Machine-learning estimates, not calculations

We ran surrogate HSE06 hybrid DFT on a La-on-Hf substitution complexed with a vanadium interstitial in hafnia (No. 29) and found that its binding energy of the complex for (La_Hf–vanadium_i)^{-3} formed from La_Hf^{-1} + vanadium_i^{-2} (energy cost of separating the pair) is 0.23 eV.
When the Se_N–Cr_i complex in wurtzite gallium nitride (No. 186) is calculated with ML-HSE06 hybrid DFT, the binding energy of the complex for neutral defects (energy cost of separating the pair) is 0.19 eV.
We ran estimated HSE06 hybrid DFT on the Mg_Sc–Va_O complex in cubic scandia and found that its binding energy of the complex for Fermi level in the middle of the gap (energy cost of separating the pair) is 0.94 eV.
We ran ML-predicted HSE06 hybrid DFT on the B_C–Mg_Si complex in 4H-silicon carbide and found that its binding energy of the complex for (B_C–Mg_Si)^{+2} formed from B_C^{+1} + Mg_Si^{+1} (energy cost of separating the pair) is 1.53 eV.
We ran estimated HSE06 hybrid DFT on the Ga_Zr–H_i complex in HZO (No. 7) (ordered alloy) and found that its binding energy of the complex for neutral defects (energy cost of separating the pair) is 4.98 eV.
We ran estimated HSE06 hybrid DFT on the As_O–Fe_Ga complex in β-gallium(III) oxide (No. 12) and found that its binding energy of the complex for (As_O–Fe_Ga)^{-1} formed from As_O^{-1} + Fe_Ga^{0} (energy cost of separating the pair) is 0.18 eV.
We ran surrogate HSE06 hybrid DFT on the C_Si–Re_Si complex in β-silicon nitride (No. 176) and found that its binding energy of the complex for neutral defects (energy cost of separating the pair) is 0.85 eV.
We ran estimated HSE06 hybrid DFT on As on Ga's site next to Mg on Ga's site in zinc-blende GaSb (F-43m) and found that its binding energy of the complex for Fermi level at the valence band maximum (energy cost of separating the pair) is 0.46 eV.
We ran estimated HSE06 hybrid DFT on the Cl_O–Zn_In complex in c-indium(III) oxide and found that its binding energy of the complex for neutral defects (energy cost of separating the pair) is 2.89 eV.
We ran surrogate HSE06 hybrid DFT on Cu on B's site next to Ga on B's site in BN (F-43m) and found that its binding energy of the complex for (Cu_B–Ga_B)^{0} formed from Cu_B^{0} + Ga_B^{0} (energy cost of separating the pair) is 0.28 eV.
When As on Ge's site next to interstitial Cr in diamond-cubic Ge (Fd-3m) is calculated with ML-HSE06 hybrid DFT, the binding energy of the complex for (As_Ge–Cr_i)^{0} formed from As_Ge^{+1} + Cr_i^{0} + e⁻ (energy cost of separating the pair) is 0.26 eV.
When the Al_Zn–La_Zn complex in zinc-blende ZnTe is calculated with estimated HSE06 hybrid DFT, the binding energy of the complex for (Al_Zn–La_Zn)^{0} formed from Al_Zn^{+1} + La_Zn^{+1} + 2 e⁻ (energy cost of separating the pair) is -0.13 eV.
When interstitial Cu next to interstitial F in diamond cubic Si (Fd-3m) is calculated with ML-HSE06 hybrid DFT, the binding energy of the complex for (Cu_i–F_i)^{0} formed from Cu_i^{+1} + F_i^{-1} (energy cost of separating the pair) is 0.86 eV.
When Nb on Si's site next to interstitial O in alpha-quartz SiO2 (P3221) is calculated with ML-estimated HSE06 hybrid DFT, the binding energy of the complex for (Nb_Si–O_i)^{-3} formed from Nb_Si^{-1} + O_i^{-2} (energy cost of separating the pair) is -0.32 eV.
We ran surrogate HSE06 hybrid DFT on the Be_Ga–Mn_i complex in 3C-gallium phosphide and found that its binding energy of the complex for neutral defects (energy cost of separating the pair) is 2.06 eV.
We ran ML-predicted HSE06 hybrid DFT on the Si_F–Ti_Ca complex in fluorite calcium fluoride and found that its binding energy of the complex for (Si_F–Ti_Ca)^{+2} formed from Si_F^{+1} + Ti_Ca^{+1} (energy cost of separating the pair) is 1.85 eV.